Values estimated by a neural network for known or invented materials (not calculations):

ML-hybrid DFT (HSE06) run on LaYGeBr2 [P3m1] finished: estimated VBM–CBM gap = 0.69 eV
ML-hybrid DFT (HSE06) run on C6H16Br4CuN2 [P-1] finished: estimated VBM–CBM gap = 2.17 eV